Estimates only: a machine-learned model predicted what each named method would give, and no value below is a calculation or measurement. Some random noise has been added.

Result for delafossite-type PdCoO2(01-12) coated with Pd(001), with Zr impurities at 1.0e15 cm⁻² at the boundary (remark: this method has passed no lab check, and failed one on pairs that react), surrogate r2SCAN+rVV10 level, work of separation (relaxed separated slabs minus the joined interface, per unit area, with the impurity on its preferred side): 3.1 J/m².
When the Y(0001)/YF3(010) (β-YF3 structure) interface after the addition of an amount of N equivalent to 0.90 ML (remark: not checked against measurements) is treated with surrogate r2SCAN, the relaxed work of separation is about 1.32 J/m2.
Entry for the NiAl(110)/VSi-ended V3Si(001) (A15 structure) junction incorporating a sheet density of 1.2e15 O atoms per cm² (remark: this method has passed no lab check, and failed one on pairs that react): surrogate r2SCAN+rVV10 work of separation (relaxed separated slabs minus the joined interface, per unit area, with the impurity on its preferred side) = about 1.4 J/m2.
The predicted relaxed separation work for a film of Pd(111) on corundum-type In2O3(11-20) with F at 3.3 atoms per nm² at the interface (remark: this method failed a lab check: a work of adhesion's change between two substrates), using surrogate r2SCAN+rVV10, is 1.5 J/m².
Surrogate r2SCAN work of adhesion (energy per area to part the interface into relaxed surfaces, leaving the impurity where the energy is lower) for the Mg(0001)/anti-rutile-type Ti2N(111) interface with 10.9 atoms of Zr per square nanometre (remark: not checked against measurements): 2.19 J/m².
Going by surrogate r2SCAN+rVV10, the separation energy per unit area (after relaxation, impurity kept on the side that minimizes the energy) for the Ru(0001)/LaAlO3(10-14) (rhombohedral perovskite structure) interface with Si at 11.5 atoms per nm² (remark: this method failed a lab check: a work of adhesion's change between two substrates) should be 2.0 J/m².
